Sc2Zn6Ga2BiAs7 (space group I-42d) by ML-r²SCAN+rVV10 => average LTC at 300 K excluding isotope scattering, from r2SCAN Boltzmann transport calculations 2.55 W m⁻¹ K⁻¹
PbZn<sub>2</sub>TiSe<sub>3</sub>O<sub>11</sub> (space group C2/c), at T = 300 K by ML-r2SCAN meta-GGA => monoisotopic lattice thermal conductivity 1.18 W m⁻¹ K⁻¹